Estimated by a model fitted to DFT

* HfZrO4 (space group Pc), Ta migration by the interstitial mechanism, ordered ferroelectric, charge 0: ML-estimated r2SCAN kinetic barrier to long-range diffusion 2.11 eV
* monoclinic HfO2, Y_Hf substitution next to interstitial Be: ML-estimated HSE06 (remark: shallow levels aren't counted) +1/-1 level, VBM-referenced 4.58 eV